Estimates for ideal, clean interfaces

We ran ML-r²SCAN+rVV10 on R-3m HgIn(01-12) on R-3m RbTmS2(10-14) (remark: this method failed a lab check: work of separation) and found that its work of separation is 0.72 J/m2.
When the Sr(111)–TiSi2(010) (C54 structure) interface is calculated with ML-r²SCAN+rVV10 (remark: this method has passed no lab check, and failed one on pairs that react), the work of separation is 1.84 J/m2.
When a film of orthorhombic Ru2Si(010) on β-NaN3(01-12) is calculated with ML-r²SCAN+rVV10 (remark: this method failed a lab check: work of separation), the work of separation is 0.76 J/m2.
When Fm-3m Rb2TeCl6(110) on P-3m1 ThCu2P2(10-11) is calculated with ML-r²SCAN+rVV10, the work of separation is 0.81 J/m2.